# Output of a DFT surrogate for real and hypothetical materials

We ran ML-r2SCAN+rVV10 on Ta2Mn2Sb3P12Se17 (Pmn21) and found that its shear modulus G is 13 GPa. We ran ML-r2SCAN+rVV10 on K₃Se₂S (P4/mbm) and found that its shear modulus G is 11 GPa. When Nb₂InP (P6₃/mmc) is calculated with ML-r2SCAN+rVV10, the shear modulus G is 73 GPa. We ran ML-r2SCAN+U on Bi₆CoO₈(SO₄)₂ (C2) and found that its shear modulus G is 27 GPa.